Estimates for ideal, clean interfaces

* cubic rhodium(100)/hexagonal scandium monotelluride (101̄1) stack: ML-predicted r2SCAN+rVV10 work per unit area to separate the interface into two free surfaces 3.84 J m⁻²
* cubic ruthenium disulfide (100)/cubic calcium sulfide (100) stack: ML-predicted r2SCAN+rVV10 work per unit area to separate the interface into two free surfaces 1.03 J m⁻²
* trigonal selenium(101̄0)/rhombohedral calcium cyanamide (112̄0) stack: ML-predicted r2SCAN+rVV10 work per unit area to separate the interface into two free surfaces 0.38 J m⁻²
* I4/mcm Ni2B(101) on C2/c LuNbO4(22-1): ML-predicted r2SCAN+rVV10 (remark: this method failed a lab check: work of separation) work per unit area to separate the interface into two free surfaces 1.39 J m⁻²
* cubic ScPt(111)/hexagonal Y₅Si₃(0001) stack: ML-predicted r2SCAN+rVV10 work per unit area to separate the interface into two free surfaces 3.17 J m⁻²
* I-42m Cu2ZnGeSe4(101) on Fm-3m LiBr(100): ML-predicted r2SCAN+rVV10 work per unit area to separate the interface into two free surfaces 0.2 J m⁻²
* hexagonal Ti₂InN(0001)/trigonal palladium ditelluride (0001) stack: ML-predicted r2SCAN+rVV10 work per unit area to separate the interface into two free surfaces 3.06 J m⁻²
* orthorhombic Hf₃AlN(001)/cubic HfIr₃(100) stack: ML-predicted r2SCAN+rVV10 work per unit area to separate the interface into two free surfaces 5.96 J m⁻²
* trigonal silver subfluoride (011̄1)/cubic LiGa(110) stack: ML-predicted r2SCAN+rVV10 work per unit area to separate the interface into two free surfaces 2.15 J m⁻²
* cubic Co₂FeSi(111)/cubic lanthanum tristannide (111) stack: ML-predicted r2SCAN+rVV10 work per unit area to separate the interface into two free surfaces 3.03 J m⁻²
* orthorhombic Cr₃C(011)/cubic lead(111) stack: ML-predicted r2SCAN+rVV10 work per unit area to separate the interface into two free surfaces 2.65 J m⁻²
* hexagonal titanium(101̄1)/cubic YIr₂(100) stack: ML-predicted r2SCAN+rVV10 work per unit area to separate the interface into two free surfaces 4.92 J m⁻²
* cubic YbIn(110)/cubic boron phosphide (110) stack: ML-predicted r2SCAN+rVV10 (remark: this method failed a lab check: work of separation) work per unit area to separate the interface into two free surfaces 2.02 J m⁻²
* tetragonal Cr₅B₃(101)/rhombohedral lithium cobalt oxide (101̄4) stack: ML-predicted r2SCAN+rVV10 (remark: this method failed a lab check: work of separation) work per unit area to separate the interface into two free surfaces 3.1 J m⁻²
* hexagonal titanium(0001)/cubic rhodium(110) stack: ML-predicted r2SCAN+rVV10 work per unit area to separate the interface into two free surfaces 6.2 J m⁻²
* rhombohedral praseodymium aluminate (011̄2)/orthorhombic barium iodide (100) stack: ML-predicted r2SCAN+rVV10 work per unit area to separate the interface into two free surfaces 0.86 J m⁻²
* orthorhombic Ag₃Sn(021)/tetragonal Ta₃B₂(110) stack: ML-predicted r2SCAN+rVV10 work per unit area to separate the interface into two free surfaces 3 J m⁻²
* Pmmn Cu3Al(001) on I4/mmm Ba2ZnN2(001): ML-predicted r2SCAN+rVV10 (remark: this method failed a lab check: work of separation) work per unit area to separate the interface into two free surfaces 1.73 J m⁻²
* cubic MgAg(100)/tetragonal silver gallium telluride (101) stack: ML-predicted r2SCAN+rVV10 (remark: this method failed a lab check: work of separation) work per unit area to separate the interface into two free surfaces 1.28 J m⁻²
* tetragonal dicobalt boride (101)/cubic mercuric fluoride (110) stack: ML-predicted r2SCAN+rVV10 (remark: this method failed a lab check: work of separation) work per unit area to separate the interface into two free surfaces 2.41 J m⁻²
* hexagonal carbon(0001)/tetragonal InGaAs₂(100) [zincblende (110)] stack: ML-predicted r2SCAN+rVV10 (remark: this method failed a lab check: work of separation) work per unit area to separate the interface into two free surfaces 0.27 J m⁻²
* cubic LaRu₂(111)/rhombohedral PtCoO₂(0001) stack: ML-predicted r2SCAN+rVV10 work per unit area to separate the interface into two free surfaces 4.49 J m⁻²
* rhombohedral barium hexafluorosilicate (112̄0)/orthorhombic potassium peroxide (010) stack: ML-predicted r2SCAN+rVV10 work per unit area to separate the interface into two free surfaces 0.39 J m⁻²
* Pm-3m CoAl(110) on Pm-3m PdCu3(100): ML-predicted r2SCAN+rVV10 work per unit area to separate the interface into two free surfaces 3.55 J m⁻²
* cubic silver(110)/monoclinic zirconium molybdate (001) stack: ML-predicted r2SCAN+rVV10 (remark: this method failed a lab check: work of separation) work per unit area to separate the interface into two free surfaces 0.72 J m⁻²
* tetragonal TaRu(101)/tetragonal CdZnTe₂(001) [zincblende (100)] stack: ML-predicted r2SCAN+rVV10 (remark: this method failed a lab check: work of separation) work per unit area to separate the interface into two free surfaces 1.62 J m⁻²
* tetragonal Th₂N₂Te(103)/tetragonal barium titanate (210) stack: ML-predicted r2SCAN+rVV10 work per unit area to separate the interface into two free surfaces 1.94 J m⁻²
* P63/mmc Sr(10-11) on Pm-3m RuAl(100): ML-predicted r2SCAN+rVV10 work per unit area to separate the interface into two free surfaces 2.53 J m⁻²
* cubic PrMg(110)/monoclinic molybdenum dioxide (100) stack: ML-predicted r2SCAN+rVV10 work per unit area to separate the interface into two free surfaces 2.82 J m⁻²
* hexagonal SrAgP(101̄0)/orthorhombic thallium iodide (111) stack: ML-predicted r2SCAN+rVV10 work per unit area to separate the interface into two free surfaces 0.73 J m⁻²
* hexagonal technetium(0001)/orthorhombic molybdenum digermanide (001) stack: ML-predicted r2SCAN+rVV10 work per unit area to separate the interface into two free surfaces 4.01 J m⁻²
* cubic SmRh(110)/tetragonal Nb₃B₂(100) stack: ML-predicted r2SCAN+rVV10 work per unit area to separate the interface into two free surfaces 3.54 J m⁻²